However they are worded, all statements below give machine-learned estimates of the named method's results, not calculations or measurements. Some random noise has been added.

For NiAl(110)/K-ended KMgF3(001) (cubic perovskite structure) with C at 2.1 atoms per nm² between film and substrate (remark: not checked against measurements), the relaxed work of separation (cost per unit area of detaching the film, with the impurity on the more favourable face) expected from ML-predicted r2SCAN is 0.19 J/m2.
The ML-predicted r2SCAN+rVV10 number for the interfacial work of separation (both surfaces relaxed, impurity retained by the one that binds it more strongly) of the Cd(0001)/Al2O3(100) (β-gallia structure) stack with 4.1 atoms of O per square nanometre between the layers (remark: this method failed a lab check: a work of adhesion's change between two substrates) is 0.8 J/m².
Evaluating the relaxed film-substrate work of separation for Au(001)/CuAl2-type Ni2B(112) with 0.40 ML of C between film and substrate (remark: this method has passed no lab check, and failed one on pairs that react) with ML-predicted r2SCAN+rVV10 gives about 2.1 J/m2.
For a system consisting of an interface holding B at 3.0 atoms per nm² between Ir(111) and wurtzite-type GaN(10-10) (remark: this method failed its lab check), the ML-predicted r2SCAN+rVV10 relaxed adhesion energy (work per area to split the interface, minimized over which surface keeps the impurity) is 2.97 J/m2.
[ML-predicted r2SCAN] The separation energy per unit area (after relaxation, impurity kept on the side that minimizes the energy) for the interface between TiAl(101) and Hf-ended SrHfO3(010) (orthorhombic perovskite structure) containing F at an areal density of 10.0 nm^-2 (remark: not checked against measurements) is 0.4 J/m².
The ML-predicted r2SCAN+rVV10 data give the work of separation for a layer of Co(0001) on a substrate of corundum-type In2O3(01-12) with 3.1e14 atoms/cm² of C sandwiched between them (remark: this method failed a lab check: a work of adhesion's change between two substrates) as 1.7 J/m2.
With the ML-predicted r2SCAN functional, the interfacial work of separation for the Ir(111)/ZrO2(101) (tetragonal zirconia structure) interface with B impurities at 4.4e14 cm⁻² (remark: not checked against measurements) works out to about 1.66 J/m2.
The ML-predicted r2SCAN result for the work of separation (relaxed, with the impurity staying on whichever surface gives the lower energy) of a film of Cu(111) on anti-CdI2-type Nb2C(01-11) with S at a dose of 8.5e14 cm^-2 at the interface (remark: not checked against measurements) is 1.3 J/m².
The value we adopt for the ML-predicted r2SCAN+rVV10 separation energy per unit area (after relaxation, impurity kept on the side that minimizes the energy) of an interface holding 4.6e14 atoms/cm² of Zr between Re(0001) and MgO(110) (rock salt structure) (remark: this method failed a lab check: a work of adhesion's change between two substrates) is 2.5 J/m².
Within ML-predicted r2SCAN, the film-substrate work of separation (including relaxation, with the impurity remaining on the surface where it is more stable) for the Rh(111)/rock salt-type KBr(001) boundary decorated with Cr impurities at 1.4e15 cm⁻² (remark: not checked against measurements) comes to 0.1 J/m².
What does ML-predicted r2SCAN+rVV10 give for the interfacial work of separation of an overlayer of W(110) on FeSi-type RhSi(001) with a sheet density of 1.1e15 S atoms per cm² at the buried interface (remark: this method has passed no lab check, and failed one on pairs that react)? 0.82 J/m2.
Using ML-predicted r2SCAN+rVV10, we find that the relaxed separation energy per unit area for the interface between Ru(0001) and GeO2(0001) (quartz structure) containing 6.0 C atoms per square nanometre (remark: this method failed a lab check: a work of adhesion's change between two substrates) is 1.0 J/m2.
If ML-predicted r2SCAN is used for wurtzite-type ZnO(10-10) coated with Cr(110), with F at a dose of 1.3e15 cm^-2 at the boundary (remark: not checked against measurements), the resulting relaxed work of separation is 0.4 J/m2.
Property: relaxed separation work; system: Ag(111)/N-ended Ta2N(11-21) (ε-Fe2N structure) with Cl impurities at 6.9e14 cm⁻² between film and substrate (remark: this method has passed no lab check, and failed one on pairs that react); ML-predicted r2SCAN+rVV10 value: about 0.3 J/m2.
The ML-predicted r2SCAN functional places the interfacial work of separation for Ta(110) bonded to Pd2Si(10-11) (Fe2P structure) with 1.3e15 Ti atoms per square centimetre in between (remark: not checked against measurements) at about 3.09 J/m2.
In ML-predicted r2SCAN, the work of separation (relaxed, with the impurity staying on whichever surface gives the lower energy) associated with RuAl(110) deposited over O at a dose of 4.7e14 cm^-2 on W2C(101) (ζ-Fe2N structure) (remark: not checked against measurements) is 1.7 J/m².
According to ML-predicted r2SCAN, the work of separation (relaxed, with the impurity staying on whichever surface gives the lower energy) for rhombohedral trifluoride-type AlF3(01-12) coated with Au(001), with 0.82 ML of S at the boundary (remark: not checked against measurements) equals about 0.1 J/m².
